Learned estimates of DFT results for materials that may not exist:

compound; space group; functional; result
orthorhombic CdSbAs; Pna21, orthorhombic; ML-HSE06; optical permittivity ε_opt 12.4
orthorhombic CdHgSe2; Pmn21, orthorhombic; ML-r2SCAN; optical dielectric constant calculated with r2SCAN 9.5
orthorhombic gallium tantalate; Pnma, orthorhombic; ML-HSE06; optical permittivity ε_opt 3.99
triclinic Mn7Al7Si8C; P1, triclinic; ML-r2SCAN; optical permittivity ε_opt 21.4
monoclinic Li3Hf4VCu2Sn2S12; P21/c, monoclinic; ML-HSE06; optical permittivity ε_opt 8.3
cubic GaAl26P27; F-43m, cubic; ML-r2SCAN; optical permittivity ε_opt 7.38
Sr2CoRhO5; Cmc21; ML-r2SCAN+U and HSE06; optical permittivity ε_opt 5.02
monoclinic K3Er(SO4)3; Pc, monoclinic; ML-r2SCAN; optical dielectric constant calculated with r2SCAN 2.42
Ca2Cr2NiAs2O12; P-1; ML-HSE06; optical permittivity ε_opt 3.82
triclinic Tm2(C2O4)3·6H2O; P-1, triclinic; ML-HSE06, on the structure from r2SCAN+U; optical permittivity ε_opt 2.48
monoclinic lead(II) iodate; P21/c, monoclinic; ML-HSE06; optical permittivity ε_opt 4.11
monoclinic Ba3Nb5O14N; Pc, monoclinic; ML-r2SCAN; optical permittivity ε_opt 5.33